Estimated by a model fitted to DFT

With surrogate r2SCAN, we obtain for the -1 state of Sb interstitial in Ga2O3 (β-phase) a migration enthalpy of 0.47 eV.
With ML-estimated HSE06, we obtain for a complex of Ga substituting for In and a Ta_In substitution in bixbyite In2O3 a binding energy (positive if they attract) (Ga_In(0) + Ta_In(+2) → Ga_In–Ta_In(+2)) of 0.12 eV.
Calculations on a N atom occupying an O site beside Lu substituting for Hf in monoclinic HfO2 in P21/c with ML-predicted HSE06 yield a fixed-charge binding energy (q = +1) of 0.68 eV.
With surrogate HSE06, we obtain for C at a site normally held by Se immediately neighbouring the Si_W substitutional defect in bulk 2H-WSe2 (remark: shallow levels aren't counted) a location of ε(-1/-2) above the valence band edge of 0.85 eV.